Task: estimate the ML-r²SCAN result for Fe3RuPt2 (P4/mmm).
Answer: resistivity times mean free path along worst axis 33.1 ×10⁻¹⁶ Ω m²

Q: What does ML-r²SCAN give for AcV4ReSi5Ru2 (I4/mcm)?
A: The resistivity times mean free path along worst axis is 34.7 ×10⁻¹⁶ Ω m².

Q: What does ML-r²SCAN give for CaAu4In (Cmcm)?
A: The resistivity times mean free path along worst axis is 18.9 ×10⁻¹⁶ Ω m².

Q: What does ML-r²SCAN give for Rh3MgNi3In2 (Amm2)?
A: The resistivity times mean free path along worst axis is 18.8 ×10⁻¹⁶ Ω m².